ML-r²SCAN predicts that filled skutterudite Ru₄BaP₁₂ (remark: probably metallic, and in good metals electrons carry most of the heat) has a minimum lattice thermal conductivity of 1.41 W/(m K).
ML-r²SCAN gives HfInKS₄ [Imma] an isochoric specific heat at 298 K of 0.348 J/(g K).